Rough figures, taken from calculations and perturbed at random.

When the silicon–fluorine complex (Si(Al)–F(O)) in rhombohedral lanthanum aluminium oxide (R-3c) is treated with approximate r²SCAN, the minimum energy found with respect to the nearest pair for charge +2 and defect–defect distance 4.35 Å is about -0.13 eV.
Q: What is the approximate r²SCAN minimum energy found with respect to the nearest pair for charge 0 and defect–defect distance 2.95 Å for the tin–tin complex (Sn(C)–Sn(C)) in diamond (carbon) (remark: Sn_C–Sn_C(0) may not be converged)? A: -5.03 eV.
In the case of the lanthanum–carbon complex (La(Hf)–C(O)) in baddeleyite-type hafnium(IV) oxide, the minimum energy found with respect to the nearest pair for charge -3 and defect–defect distance 4.24 Å from approximate r²SCAN is -0.5 eV.
Within approximate r²SCAN, the minimum energy found with respect to the nearest pair for charge 0 and defect–defect distance 4.03 Å for the silicon–nitrogen complex (Si(In)–N(O)) in bixbyite diindium trioxide (Ia-3) comes to about 0.37 eV.
Here the minimum energy found with respect to the nearest pair for charge -3 and defect–defect distance 4.0 Å for the yttrium–carbon complex (Y(Hf)–C(O)) in polar orthorhombic hafnium(IV) oxide (Pca21) is given by approximate r²SCAN as about -0.32 eV.
Result for the tin–magnesium complex (Sn(C)–Mg(C)) in carbon (C) (Fd-3m), approximate r²SCAN level, minimum energy found with respect to the nearest pair for charge -2 and defect–defect distance 2.52 Å: 0.32 eV.
The approximate r²SCAN data give the minimum energy found with respect to the nearest pair for charge 0 and defect–defect distance 4.81 Å for the vacancy–calcium complex (V(O)–Ca(Zr)) in monoclinic zirconium(IV) oxide as 0.79 eV.
